Calculated results with some random noise added

According to approximate HSE06, a nearest-neighbor pair of substitutional Ta on the Hf sublattice and a Sr_Hf substitution in monoclinic HfO2 has a -1/-2 thermodynamic level below the CBM of 0.69 eV.